Estimates, from a fitted model

In addition, the ML-estimated work function of TlBi0.31Sb0.69Te2 is 5.02 eV.
In addition, the ML-estimated electrical resistivity of GdGePt₃ is 81 μΩ cm.